Estimates, from a fitted model

# ML-estimated bulk modulus B [GPa]; ML-estimated Debye temperature [K]
Nb0.6Zr0.4Si2: 160 628
V₃B₃.₈Al₀.₂: 250 972
NOTi: 200 665
TeS₀.₁O₁.₉: 48 240
Cd₂HgMgSe₈Te₄: 31 171
Y3FeCl12: 22 211
Te₀.₄₁Se₀.₅₉: 18 158
In₀.₅₁₇₄Mo₀.₀₂₁₆Nb₃Te₄: 74 209